Machine-learning estimates for possibly hypothetical materials (not simulated directly).

Crystal; Symmetry; System; Method; Remark; Result
zinc-blende ZnO; -; H interstitial defect; ML-HSE; further charges may be stable; trap level Et − Ev (+1/0) 2.40 eV
palladium disulfide; C2/c, no. 15; -; ML-r²SCAN; -; static relative permittivity 17.7
Si0.71875Ge0.28125/Si0.25Ge0.75 on Ge(001); -; -; ML-HSE06 + SOC; this method failed a lab check; conduction band offset Ec(second layer) − Ec(first layer) 0.47 eV
P4/mmm TaRu(101) on P-3m1 Pr2O2S(0001); -; -; ML-r2SCAN+rVV10; this method failed a lab check; work of separation 2.10 J/m^2